Rough figures, taken from calculations and perturbed at random.

Estimated segregation energy (from the interior of GaAs) for a substitutional Be impurity (Al or Ga site) at the Al0.25Ga0.75As/GaAs(001) interface (impurity sheet density 0.78×10¹⁴ cm⁻²) (approximate r2SCAN meta-GGA): 0.1 eV.
According to approximate PBE0, the binding energy (positive if they attract) (Ti_Al(+1) + H_i(-1) → Ti_Al–H_i(0)) for a hydrogen–titanium defect pair (H_{i}–Ti_{Al}) in AlN equals about 1.24 eV.
Approximate HSE06 hybrid DFT puts the metastable transition level above valence band (-2/-3) for a vacancy–arsenic defect pair (v_{Si}–As_{Si}) in quartz (SiO2) (P3221) (remark: As_Si–v_Si(-3) may not be converged) at about 4.96 eV.
Within the approximate HSE06 hybrid DFT approximation, the segregation energy (from the interior of Si) for Cu as an interstitial at the interface of Si0.75Ge0.25 on Si(001) (1.69×10¹⁴ per cm²) (remark: the alloy is an ordered stand-in) takes the value about 0.02 eV.
Applied to a nitrogen–magnesium defect pair (N_{O}–Mg_{Ga}) in monoclinic Ga2O3, approximate r2SCAN meta-GGA gives the transition level above valence band (-1/-2) as 2.87 eV.
For reference, the approximate r2SCAN meta-GGA migration barrier (in all three dimensions) for diffusion of indium-site titanium via indium vacancies in bixbyite In2O3 (q=-2) (remark: The lowest form's or the saddle's largest moves, in the smaller cell and then in HSE06, add up to over 0.8 Å, so HSE06's value is less sure) is about 2.45 eV.
For the electron barrier from the first layer into the second for the β-Ga0.75Al1.25O3/β-Ga0.5Al1.5O3 heterojunction, (010) orientation, at the in-plane lattice constant of β-Al1.25Ga0.75O3, the approximate dielectric-dependent hybrid+SOC value is about 0.22 eV.
Going by approximate HSE06 hybrid DFT, the energy relative to the main interface site (as an interstitial, in the interior of Si) for the Na interstitial at the interface between Si0.75Ge0.25 and the Si(001) substrate (impurity sheet density 1.69×10¹⁴ cm⁻²) (remark: the alloy is an ordered stand-in) should be 0.1 eV.
The approximate r2SCAN+rVV10 with HSE06 band edges value of the valence offset (film less substrate) for P63/m Si3N4(11-20) with a Fdd2 PdF4(110) overlayer is 0.6 eV.
The approximate r2SCAN+rVV10 with HSE06 band edges value of the electron barrier from the lower sheet into the upper for CdPSe3 on BiTeBr is about 1.69 eV.
For the CaI2/MoSi2N4 vdW heterojunction (remark: this method failed a lab check: barrier for holes), approximate r2SCAN+rVV10 with HSE06 band edges gives the hole barrier from the lower sheet into the upper as 1.10 eV.
Using approximate PBE0, we find that the transition level above valence band (+2/+1) for a silicon–scandium defect pair (Si_{Zr}–Sc_{Zr}) in monoclinic ZrO2 (remark: the host may rearrange around Sc_Zr–Si_Zr(+1); the host may rearrange around Sc_Zr–Si_Zr(+2)) is about 1.0 eV.
The value we adopt for the approximate HSE06 hybrid DFT binding energy (positive if they attract) (F_O(-1) + Hf_Al(-1) → F_O–Hf_Al(-2)) of a hafnium–fluorine defect pair (Hf_{Al}–F_{O}) in α-Al2O3 (R-3c) is about 3.1 eV.
Next is WSTe on MoTeSe, where approximate r2SCAN+rVV10 with HSE06 band edges puts the electron barrier from the lower sheet into the upper at about 1.06 eV.
The approximate r2SCAN meta-GGA partition energy (inside Si0.5Ge0.5 less inside Si) for the Si0.5Ge0.5/Si(001) heterojunction with Se on an interfacial Ge or Si site (impurity sheet density 1.69×10¹⁴ cm⁻²) (remark: the alloy is an ordered stand-in) is about 0.02 eV.
When a silicon–nitrogen defect pair (Si_{Y}–N_{O}) in cubic Y2O3 (Ia-3) is treated with approximate HSE06 hybrid DFT, the transition level below conduction band (+1/0) is 3.64 eV.
The value we adopt for the approximate HSE06 hybrid DFT transition level below conduction band (+2/0) of S on O's site next to a vacancy of O in wurtzite ZnO (P63mc) is 0.9 eV.
